Surrogate-model predictions for known or invented materials (not simulated directly).

[ML-r²SCAN] YCu2 on BeTe(001): specific interface energy γ_i = -0.60 J/m^2
[ML-r²SCAN] AlGaAs₂(110) covered by YRh₅: specific interface energy γ_i = -0.74 J/m^2
[ML-r²SCAN] ZnS(001) covered by Pt₂Si: specific interface energy γ_i = 1.27 J/m^2
[ML-r²SCAN] InGaP₂(001) covered by ScRh₃: specific interface energy γ_i = -0.69 J/m^2
[ML-r²SCAN] TiAl3 on In2AsP(001): specific interface energy γ_i = 0.78 J/m^2
[ML-r²SCAN] BAs(001) covered by Dy: specific interface energy γ_i = -1.89 J/m^2
[ML-r²SCAN] AlGaN₂(0001̄) covered by ScAg₄: specific interface energy γ_i = 0.84 J/m^2
[ML-r²SCAN] BP(110) covered by Zr₃Ir: specific interface energy γ_i = 0.12 J/m^2
[ML-r²SCAN] GaSb(100) covered by Pd: specific interface energy γ_i = -2.09 J/m^2
[ML-r²SCAN] PdBi2 on AlGaN2(000-1): specific interface energy γ_i = 2.09 J/m^2
[ML-r²SCAN] MoNi4 on AlGaSb2(001): specific interface energy γ_i = 0.43 J/m^2